Machine-learning estimates

crystal & theory & remark & work of separation W_sep [J/m^2] \\
\hline
Ga (010)/W-ended WC (0001) interface & ML-r²SCAN+rVV10 & this method failed a lab check & 3.43 \\
Ga(010) on Ca-ended CaTiO3(010) (orthorhombic perovskite structure) & ML-r²SCAN+rVV10 & this method failed a lab check & 0.89 \\